Surrogate-model predictions

With ML-HSE, we obtain for F on O's site next to La on Hf's site in monoclinic HfO2 in P21/c a binding energy (positive if they attract) (Fermi level at mid-gap) of 0.56 eV.
With estimated HSE, we obtain for a substitutional P impurity at the Ga site complexed with a substitutional Fe impurity at the Ga site in monoclinic Ga₂O₃ (remark: shallow levels aren't counted) a transition level below conduction band (+2/+1) of 1.33 eV.